Estimated by a model fitted to DFT

[ML-predicted HSE06] 3C-SiC, Cl_C-Mg_C complex: energy lowering upon pairing, Cl_C(+2) + Mg_C(-1) → Cl_C–Mg_C(+1) = 2.58 eV
[ML-estimated HSE06] monoclinic HfO2 (P21/c), V_Hf vacancy next to a V_Hf vacancy: binding energy (positive if they attract) (between neutral defects) = 1.13 eV
[surrogate HSE06] α-Al2O3 (R-3c), Fe on Al's site next to P on O's site: Fermi-level-dependent binding energy at the conduction band's bottom = -0.23 eV